Estimated by a model fitted to DFT

Compound  Method  Remark  Result
Al3Sc(111) deposited on TaN-terminated TaN(10−11) (tungsten carbide type)  ML-r2SCAN+rVV10  this method has passed no lab check, and failed one on pairs that react  work of separation (WoS) 3.04 J/m²
film of cubic Nb(110) on tetragonal CuGaSe2(110)  ML-r2SCAN+rVV10  this method failed a lab check: work of separation  work of interfacial separation 2.52 J/m²
film of cubic CoSi2(110) on hexagonal LiO(11-20)  ML-r2SCAN+rVV10  this method failed a lab check: work of separation  work of interfacial separation 3.97 J/m²
P63/mmc Mg(10-11) on Cmcm TaB(010)  ML-r2SCAN+rVV10  -  work of interfacial separation 3.27 J/m²
Al(001) deposited on wolframite-structured InTaO4(010)  ML-r2SCAN+rVV10  this method failed a lab check: a work of adhesion's change between two substrates  work of separation (WoS) 1.68 J/m²
Ag(111) deposited on rock salt-structured LiF(001)  ML-r2SCAN+rVV10  this method failed a lab check: a work of adhesion's change between two substrates  work of separation (WoS) 0.36 J/m²
film of cubic TiIr3(110) on tetragonal Mo2B(001)  ML-r2SCAN+rVV10  -  work of interfacial separation 5.83 J/m²
C2/c Y2SiO5(10-1) on P63mc CuI(10-10)  ML-r2SCAN+rVV10  -  work of interfacial separation 0.46 J/m²
film of W(111) [Im-3m] on rhombohedral PtTe(0001)  ML-r2SCAN+rVV10  -  work of interfacial separation 2.15 J/m²
film of orthorhombic Ir3Si4(100) on tetragonal RbAgO(110)  ML-r2SCAN+rVV10  this method failed a lab check: work of separation  work of interfacial separation 0.64 J/m²
film of hexagonal Zr(10-11) on cubic Ni(100)  ML-r2SCAN+rVV10  -  work of interfacial separation 4.66 J/m²
film of cubic RuAl(100) on monoclinic TiO(201)  ML-r2SCAN+rVV10  -  work of interfacial separation 4.86 J/m²
film of cubic Nb3Ge(110) on cubic HoHg(110)  ML-r2SCAN+rVV10  -  work of interfacial separation 3.09 J/m²
film of cubic ZrN(100) on cubic Pb(100)  ML-r2SCAN+rVV10  -  work of interfacial separation 1.16 J/m²
film of cubic Ti3InN(111) on cubic Au(111)  ML-r2SCAN+rVV10  -  work of interfacial separation 3.56 J/m²
film of monoclinic CoGe(100) on tetragonal Pt2Si(101)  ML-r2SCAN+rVV10  -  work of interfacial separation 2.67 J/m²
Mg(0001) deposited on orthorhombic perovskite-structured LaInO3(100)  ML-r2SCAN+rVV10  this method failed a lab check: a work of adhesion's change between two substrates  work of separation (WoS) 1.85 J/m²
P21/m TaSe3(001) on P42/mnm RuIn3(101)  ML-r2SCAN+rVV10  this method failed a lab check: work of separation  work of interfacial separation 1.14 J/m²
film of cubic ThP(100) on tetragonal GeO2(100)  ML-r2SCAN+rVV10  this method failed a lab check: work of separation  work of interfacial separation 1.84 J/m²
film of cubic YIr2(100) on monoclinic CoGe(001)  ML-r2SCAN+rVV10  -  work of interfacial separation 3.58 J/m²
I4/mmm Pt2Si(112) on R-3m RbLaO2(10-14)  ML-r2SCAN+rVV10  this method failed a lab check: work of separation  work of interfacial separation 1.08 J/m²
film of orthorhombic Sr2Ge(100) on SiO2(001) [P41212]  ML-r2SCAN+rVV10  -  work of interfacial separation 2.96 J/m²
Pt(111) deposited on anti-CdI2-structured Nb2C(01−12)  ML-r2SCAN+rVV10  this method has passed no lab check, and failed one on pairs that react  work of separation (WoS) 4.7 J/m²
Fd-3m Ge(100) on Fm-3m ThO2(111)  ML-r2SCAN+rVV10  -  work of interfacial separation 0.73 J/m²